These calculated values have been blurred a little, so none is exact.

Entry for vacancy-mediated Sc diffusion on the Ga sublattice in GaP (F-43m, no. 216, zinc-blende, -3 charge state): approximate r²SCAN highest saddle-point energy for solute jumps = about 0.11 eV.
For the highest saddle-point energy for solute jumps for Ca migration by the vacancy mechanism in ZnO (P63mc, wurtzite, on Zn's site, paired with a vacancy of Zn, charge -2), the approximate HSE06 value is 0.3 eV.
Going by approximate r²SCAN, the highest saddle-point energy for solute jumps for Zn migration by the vacancy mechanism in Al2O3 (C2/m, θ-phase, on Al's site, paired with a vacancy of Al, charge -4) (remark: The guest and the vacancy have formal charges of one sign, so they may repel, and be kept together only by the definition) should be about 1.5 eV.
The table lists the approximate r²SCAN highest saddle-point energy for solute jumps for vacancy-mediated N diffusion on the O sublattice in Al2O3 (C2/m, no. 12, θ-phase, +1 charge state) as about 2.9 eV.
The entry for W migration by the vacancy mechanism in TiSi2 (Fddd, C54, on Ti's site, paired with a vacancy of Ti) (remark: In r2SCAN the search met a form with two or more host atoms on other elements' sites, 1.3 eV under the path's top) records the approximate r²SCAN highest saddle-point energy for solute jumps as 5.09 eV.
The highest saddle-point energy for solute jumps for vacancy-mediated Cr diffusion on the Ru sublattice in Ru (P63/mmc, no. 194, hcp), according to approximate r²SCAN, is about 0.96 eV.
The highest saddle-point energy for solute jumps obtained with approximate r²SCAN for vacancy-mediated Ge diffusion on the Cu sublattice in Cu (Fm-3m, no. 225, fcc) is 0.45 eV.
The predicted highest saddle-point energy for solute jumps for vacancy-mediated Fe diffusion on the Ga sublattice in GaN (P63mc, no. 186, wurtzite, -3 charge state, unpaired electrons: 5), using approximate HSE06, is about 0.84 eV.
Here the highest saddle-point energy for solute jumps for vacancy-mediated S diffusion on the Si sublattice in SiC (P63mc, no. 186, 4H, +1 charge state, unpaired electrons: 1) is given by approximate r²SCAN as 1.18 eV.
For vacancy-mediated Mg diffusion on the Ru sublattice in Ru (P63/mmc, no. 194, hcp), we find the approximate r²SCAN highest saddle-point energy for solute jumps to be 0.61 eV.
The highest saddle-point energy for solute jumps obtained with approximate HSE06 for vacancy-mediated F diffusion on the O sublattice in SrTiO3 (I4/mcm, no. 140, tetragonal, +3 charge state) (remark: The guest and the vacancy have formal charges of one sign, so they may repel, and be kept together only by the definition) is about 0.34 eV.
We consider vacancy-mediated Ga diffusion on the C sublattice in C (Fd-3m, no. 227, diamond-cubic, -2 charge state, unpaired electrons: 1) (remark: r2SCAN's barrier changed by -0.39 eV from the smaller supercell to the larger, so it may not be converged in the cell's size), for which the approximate HSE06 highest saddle-point energy for solute jumps is 8.24 eV.
For Sn migration by the vacancy mechanism in HfO2 (Pca21, polar orthorhombic, on Hf's site, paired with a vacancy of Hf, charge -4) (remark: The r2SCAN search in the smaller supercell gave a path whose top lies 0.5 eV above this path's highest saddle in that same cell; The r2SCAN search in 96 sites also met a path whose top is at only about 2.2 eV), the approximate r²SCAN highest saddle-point energy for solute jumps is about 3.30 eV.
In this work, the highest saddle-point energy for solute jumps for C migration by the vacancy mechanism in TiO2 (P42/mnm, rutile, on O's site, paired with a vacancy of O, charge 0) (remark: The test that the top is a first-order saddle didn't settle) at the approximate r²SCAN level is about 1.3 eV.
The highest saddle-point energy for solute jumps for vacancy-mediated Si diffusion on the La sublattice in La2O3 (P-3m1, no. 164, hexagonal, -2 charge state) (remark: The lowest form's or the saddle's largest moves, in the smaller cell and then in HSE06, add up to over 0.8 Å, so HSE06's value is less sure), according to approximate r²SCAN, is about 2.3 eV.
